Surrogate-model predictions

At the estimated HSE06 level, the Mg<sub>Hf</sub>–Be<sub>Hf</sub> pair in ferroelectric orthorhombic hafnium oxide shows a binding energy (positive if they attract) (Be_Hf(0) + Mg_Hf(-2) → Be_Hf–Mg_Hf(-2)) of 1.06 eV. According to surrogate HSE06, the Ca<sub>Zn</sub>–Al<sub>Ga</sub> pair in IGZO (InGaZnO<sub>4</sub>) in P2/m, No. 10 (long-range-ordered alloy) has a binding energy (positive if they attract) (between neutral defects) of 0.01 eV. At the surrogate HSE06 level, the Zn<sub>Al</sub>–Ba<sub>Al</sub> pair in wurtzite aluminum nitride shows a binding energy (positive if they attract) (Fermi level at the conduction band's bottom) of -0.41 eV. At the ML-HSE06 level, Se on As's site next to Sn on In's site in CuAu-I ordered InGaAs2 in P-4m2 (an ordered alloy) shows a binding energy (positive if they attract) (between neutral defects) of -0.32 eV. At the ML-predicted HSE06 level, the Mn<sub>i</sub>–Cl<sub>O</sub> pair in zincite (zinc oxide) shows a binding energy (positive if they attract) (Cl_O(+1) + Mn_i(+3) → Cl_O–Mn_i(+4)) of -1.68 eV. At the ML-predicted HSE06 level, the Be<sub>i</sub>–V<sub>O</sub> pair in α-alumina shows a binding energy (positive if they attract) (v_O(+2) + Be_i(+2) → v_O–Be_i(+4)) of -1.11 eV. At the ML-predicted HSE06 level, the Na<sub>i</sub>–Na<sub>i</sub> pair in diamond cubic silicon in Fd-3m, No. 227 shows a binding energy (positive if they attract) (between neutral defects) of -0.03 eV. According to ML-HSE06, the Zn<sub>Ge</sub>–C<sub>Ge</sub> pair in diamond-cubic germanium has a binding energy (positive if they attract) (between neutral defects) of 0.4 eV. According to ML-HSE06, Nb on Si's site next to W on Si's site in Si2N2O in Cmc21 has a binding energy (positive if they attract) (Nb_Si(-1) + W_Si(-2) → Nb_Si–W_Si(-3)) of -0.5 eV. According to ML-predicted HSE06, the Se<sub>O</sub>–N<sub>O</sub> pair in HZO (HfZrO<sub>4</sub>) in Pc, No. 7 (long-range-ordered alloy) has a binding energy (positive if they attract) (N_O(+3) + Se_O(+2) → N_O–Se_O(+5)) of 0.84 eV. According to estimated HSE06, the K<sub>i</sub>–V<sub>O</sub> pair in antiferrodistortive strontium titanate has a binding energy (positive if they attract) (Fermi level at the conduction band's bottom) of -0.02 eV. At the ML-HSE06 level, the Y<sub>Si</sub>–N<sub>O</sub> pair in alpha-quartz silica shows a binding energy (positive if they attract) (N_O(0) + Y_Si(-1) → N_O–Y_Si(-1)) of 0.08 eV.